Au7Zn2Ga2 (space group Imm2) | ML-r²SCAN | intraband plasma frequency 6.2 eV
MoRh₃(111) surface (space group Pm3̄m, no. 221) | ML-r²SCAN | surface energy per unit area 2.4 J m⁻²
IrMg₂Rh₉ (space group P4/mmm, no. 123) | ML-r²SCAN | modulus of rigidity 112 GPa
C₆Hf₅V(131) surface (space group C2/m, no. 12) | ML-r²SCAN | work function φ 3.9 eV
C₂H₇BaO₈As (space group P2₁/c, no. 14) | ML-r²SCAN+rVV10 | conduction-band effective mass 5 m_e
MgSe₇Sn₇Te (space group Cmc2₁, no. 36) | ML-r²SCAN+rVV10 (remark: without LO-TO splitting) | maximum zone-center phonon frequency (no LO-TO splitting) 250 cm⁻¹
AsCd₂P₃Si₂ (space group C2, no. 5), carbon substitutional on arsenic | ML-r²SCAN with HSE06 band edges (remark: further charges may be stable) | ε(0/−) − Ev 0.0 eV
As₂Cd₂Mg₂Se(011̄5) surface (space group R3̄m, no. 166) | ML-r²SCAN+rVV10 | ionization potential (IP) 4.6 eV
tetragonal SnF₄(001) on top of tetragonal AgLaOS(001) | ML-r²SCAN+rVV10 (remark: this method failed a lab check) | separation work 0.5 J m⁻²
LaY3Se6 (space group P21/m), neutral Se vacancy, Se-rich | ML-r²SCAN | E_form 3.6 eV
Pd (space group Fm-3m), dilute Mn solute | ML-r²SCAN | heat of solution with respect to the pure elemental solute -1.6 eV
Nb₃Se₄ in contact with diamond(111) | ML-r²SCAN | interface energy E_int 3.6 J m⁻²